{"formula": "orthorhombic ordered Cd0.5Zn0.5Se", "sg": "No. 31", "case": "zinc antisite on the selenium site (Zn_Se), under the most favorable growth conditions for the defect", "xc": "ML-r2SCAN+rVV10 with HSE06 band edges", "remark": "further charges may be stable", "formation energy with Fermi level at valence band top (charge -1) [eV]": 4.2}